Estimated by a model fitted to DFT

{"formula": "P6/mmm SrPd₅(0001)/P4/nmm Bi₂OS₂(001) stack", "xc": "ML-predicted r2SCAN+rVV10", "remark": "this method failed a lab check: work of separation", "work per unit area to separate the interface into two free surfaces [J m-2]": 1.5}
{"formula": "Fm3̄m Ag(100)/I4̄ Cu₂ZnGeTe₄(001) stack", "xc": "ML-predicted r2SCAN+rVV10", "remark": "this method failed a lab check: work of separation", "work per unit area to separate the interface into two free surfaces [J m-2]": 1.3}
{"formula": "Pnnm PtGe₂(010)/P6/mmm VB₂(101̄2) stack", "xc": "ML-predicted r2SCAN+rVV10", "work per unit area to separate the interface into two free surfaces [J m-2]": 3.5}
{"formula": "P6/mmm YB₂(101̄1)/R3̄m RbTbSe₂(101̄4) stack", "xc": "ML-predicted r2SCAN+rVV10", "remark": "this method failed a lab check: work of separation", "work per unit area to separate the interface into two free surfaces [J m-2]": 1.1}
{"formula": "P42/mnm MoO2(100) on P42/mnm MgF2(110)", "xc": "ML-predicted r2SCAN+rVV10", "remark": "this method failed a lab check: work of separation", "work per unit area to separate the interface into two free surfaces [J m-2]": 1}
{"formula": "P6₃/mmc Co(0001)/F4̄3m TmNiSb(100) stack", "xc": "ML-predicted r2SCAN+rVV10", "remark": "this method failed a lab check: work of separation", "work per unit area to separate the interface into two free surfaces [J m-2]": 2.6}
{"formula": "P4/mmm MnPt(001)/P4mm BaTiO₃(100) stack", "xc": "ML-predicted r2SCAN+rVV10", "remark": "this method failed a lab check: work of separation", "work per unit area to separate the interface into two free surfaces [J m-2]": 2.5}
{"formula": "Pm3̄m HoRh(110)/R3̄m BaGeF₆(101̄0) stack", "xc": "ML-predicted r2SCAN+rVV10", "remark": "this method failed a lab check: work of separation", "work per unit area to separate the interface into two free surfaces [J m-2]": 1.2}
{"formula": "Cmcm InPO₄(011)/Cmcm MgTi₂O₅(110) stack", "xc": "ML-predicted r2SCAN+rVV10", "work per unit area to separate the interface into two free surfaces [J m-2]": 1.2}
{"formula": "Fm-3m Rh(111) on P4/nmm LaSF(001)", "xc": "ML-predicted r2SCAN+rVV10", "remark": "this method failed a lab check: work of separation", "work per unit area to separate the interface into two free surfaces [J m-2]": 2.1}
{"formula": "Pnma NiSi(001) on Fm-3m Ca(111)", "xc": "ML-predicted r2SCAN+rVV10", "work per unit area to separate the interface into two free surfaces [J m-2]": 2.4}
{"formula": "Rh(111) on top of B-terminated HfB₂(0001)", "xc": "ML-predicted r2SCAN+rVV10", "remark": "this method has passed no lab check, and failed one on pairs that react", "reversible work per unit area to separate the interface into two free surfaces [J m-2]": 5.4}
{"formula": "Pm3̄n V₃Sb(110)/P3₁21 BeF₂(101̄0) stack", "xc": "ML-predicted r2SCAN+rVV10", "remark": "this method failed a lab check: work of separation", "work per unit area to separate the interface into two free surfaces [J m-2]": 1.3}
{"formula": "P6₃/mmc ZrNi₃(101̄0)/P6̄m2 WN(101̄0) stack", "xc": "ML-predicted r2SCAN+rVV10", "work per unit area to separate the interface into two free surfaces [J m-2]": 2.9}
{"formula": "I4₁md TaP(001)/Fm3̄m CsF(100) stack", "xc": "ML-predicted r2SCAN+rVV10", "remark": "this method failed a lab check: work of separation", "work per unit area to separate the interface into two free surfaces [J m-2]": 1}
{"formula": "Pnma Ca₂Si(011)/Fd3̄m Bi₂Sn₂O₇(110) stack", "xc": "ML-predicted r2SCAN+rVV10", "work per unit area to separate the interface into two free surfaces [J m-2]": 1.9}
{"formula": "P4₂/mnm RuO₂(110)/Fd3̄m YRh₂(111) stack", "xc": "ML-predicted r2SCAN+rVV10", "work per unit area to separate the interface into two free surfaces [J m-2]": 3.7}
{"formula": "Pm3̄m HfRu(111)/Pm3̄m TiRe(100) stack", "xc": "ML-predicted r2SCAN+rVV10", "work per unit area to separate the interface into two free surfaces [J m-2]": 5.2}
{"formula": "P2₁/m TaSe₃(102̄)/Fm3̄m Pb(110) stack", "xc": "ML-predicted r2SCAN+rVV10", "work per unit area to separate the interface into two free surfaces [J m-2]": 0.7}
{"formula": "Pn3̄m Cu₂O(110)/Fm3̄m LiI(110) stack", "xc": "ML-predicted r2SCAN+rVV10", "work per unit area to separate the interface into two free surfaces [J m-2]": 1.2}
{"formula": "P63/mmc CuS(0001) on Pm-3m FeNi3(111)", "xc": "ML-predicted r2SCAN+rVV10", "work per unit area to separate the interface into two free surfaces [J m-2]": 2.6}
{"formula": "P6₃/m Si₃N₄(0001)/P3̄m1 HfS₂(0001) stack", "xc": "ML-predicted r2SCAN+rVV10", "work per unit area to separate the interface into two free surfaces [J m-2]": 0.4}
{"formula": "I4/mcm Hf2Si(101) on I4/mmm PbF4(001)", "xc": "ML-predicted r2SCAN+rVV10", "remark": "this method failed a lab check: work of separation", "work per unit area to separate the interface into two free surfaces [J m-2]": 7.7}
{"formula": "Pm3̄m TmMg(110)/P6/mmm YbSi₂(101̄1) stack", "xc": "ML-predicted r2SCAN+rVV10", "work per unit area to separate the interface into two free surfaces [J m-2]": 2.2}